Output of a DFT surrogate for possibly hypothetical materials

We ran ML-r²SCAN on the (110) surface plane of LuAlZn2In2Tc4 (space group No. 225) and found that its surface energy per unit area is 1.53 J m-2.
We ran ML-r²SCAN on amorphous 41.9SrO·41.9SiO2·16.3Al2O3 (remark: a learned potential made the glass) and found that its estimated bandgap with tail states is 4.23 eV.
When Ba3SrMg2Sb4O16 (space group C2/m) is calculated with ML-r²SCAN, the G is 69 GPa.
We ran ML-r²SCAN on MgSeO4 (space group No. 64) (remark: without LO-TO splitting) and found that its highest-frequency Γ mode without LO–TO splitting is 961 1/cm.
We ran ML-r²SCAN on YOsCu (space group No. 74) and found that its formation energy per atom is -0.23 eV per atom.
We ran ML-DD-r²SCANH with spin-orbit coupling on BeCrZrO6 (space group No. 149) and found that its estimated energy band gap is 2.18 eV.
We ran ML-r²SCAN+rVV10 on CaPtBi2 (space group P4/nmm) and found that its free-carrier plasma frequency is 5.22 eV.
When platinum dissolved at low concentration in Mn (space group No. 225) is calculated with ML-r²SCAN, the solution energy relative to the elemental solute is -1.28 eV.
We ran ML-r²SCAN with HSE06 band edges on the point defect Cs_Se in orthorhombic BaCu2Se2 (at the defect's most favorable μ limit) (remark: further charges may be stable) and found that its midgap formation energy is 4.17 eV.
When Ba4In4PdPt (space group No. 187) is calculated with ML-r²SCAN, the formation energy per atom is -0.64 eV per atom.
We ran ML-r²SCAN+rVV10 on the (111) surface plane of Pb10H13O11Sc (space group No. 2) (from the bulk band edges) and found that its VBM depth below vacuum is 5.15 eV.
When an In0.375Ga0.625As0.4375P0.5625/In0.125Ga0.875As heterostructure, (001) orientation, at the in-plane lattice constant of GaSb is calculated with ML-HSE06+SOC (remark: this method failed a lab check), the barrier height for holes going from In0.375Ga0.625As0.4375P0.5625 to In0.125Ga0.875As is -0.18 eV.